Values estimated by a neural network for possibly hypothetical materials (not first-principles results).

formula, symmetry, functional, result
Sb/c-BN(001) metal-semiconductor junction, -, ML-r2SCAN, interface energy 4.7 J/m²
Ga2Bi2TeS5(201), No. 11, ML-r²SCAN+rVV10, surface energy 0.4 J/m²